Estimates for ideal, clean interfaces

Formula, Functional, Remark, Work of separation [J/m²]
monoclinic Cu₂GeS₃(010) deposited on C-type Dy₂O₃(110), ML-predicted r²SCAN+rVV10, -, 1.23
hexagonal Hf(0001) deposited on hexagonal AlN(112̄0), ML-predicted r²SCAN+rVV10, this method failed a lab check: work of separation, 2.79